formula & symmetry & case & functional & result \\
\hline
ZnO(0001) covered by YRh$_5$ & - & - & ML-r²SCAN & interface energy -1.16 J/m² \\
NbCoRh2 & P4/mmm & neutral Rh vacancy, Rh-rich & ML-r²SCAN & formation energy 2.81 eV \\
Sc$_2$ZrAl$_5$ & I4/mmm & - & ML-r²SCAN & shear modulus 70 GPa \\
Eu4Ti3 & P6/mmm & - & ML-r²SCAN & formation energy 0.16 eV/atom \\
YCrTeO$_6$ & P-31c & absolute temperature 300 K & ML-r²SCAN+U & isotopically pure lattice thermal conductivity 12.9 W/(m K) \\
BaLa2SnMo2S9 & I4/mmm & - & ML-HSE06 & predicted band gap 0.84 eV \\
Yb(OH)$_2$Cl & P2$_1$/m & absolute temperature 300 K & ML-r²SCAN+rVV10 & isotopically pure lattice thermal conductivity 5.1 W/(m K) \\
Mg$_2$Zn$_3$Zr & P6$_3$/mmc & (21-30) slab & ML-r²SCAN & surface energy 1.32 J/m2 \\